monoclinic Na6TeO6 in No. 14 by ML-r2SCAN meta-GGA → birefringence δ 0.022
cubic Pd7Ag in No. 225 by ML-r2SCAN meta-GGA → D_calc 11.7 g/cm^3
tetragonal TiAlN2 (001) [rock salt (100)] on top of cubic SiGe (110) by ML-r²SCAN+rVV10 → dipole-induced potential shift at the interface -3.58 eV
orthorhombic Ba4Cu3Si in No. 38 by ML-r2SCAN meta-GGA → interband part of Im ε(ω) at a photon energy of 5 eV 3.96
monoclinic AcIn4Cl7 in No. 9 by ML-r²SCAN+rVV10 shifted to the HSE06 gap → optical anisotropy Δn in the long-wavelength limit 0.067
orthorhombic Mg8Pd3Ag2 in No. 65 by ML-r2SCAN meta-GGA → unscreened Drude plasma frequency ħω_p 5.89 eV
Na4Li2CrTi3Te9 in P3m1 by ML-r2SCAN meta-GGA → magnetic polarization J 0.131 T
Pt (001)/fluorite-structured CaF2 (111) interface by ML-r²SCAN+rVV10 (remark: this method failed a lab check) → metal–substrate work of adhesion W_a (not exceeding 2σ_metal) 0.52 J m⁻²